At the ML-r2SCAN shifted to the HSE06 gap level, Fr3MoH8 [I-42m] shows a n_⊥c (λ = 589 nm) of 1.89.
According to ML-r2SCAN shifted to the HSE06 gap, yttrium tantalate [I4₁/a, #88] has a n_⊥c (λ = 589 nm) of 2.08.